# A fitted model's guesses

ML-DFT-r2SCAN run on CaIr2Si2 (I4/mmm) finished: elastic tensor component C11 = 303 GPa
ML-r2SCAN+rVV10 run on BaPd4Sb12 (Im-3) finished: interband ε_2 at 1 eV = 32.4
ML-DFT-r2SCAN run on Nb3ScO (Cmcm) finished: cohesion energy = 6.32 eV atom⁻¹
ML-DFT-r2SCAN run on Ga7AsN8 (Cmc2_1) finished: vibrational free energy at 100 K = 73.2 meV per atom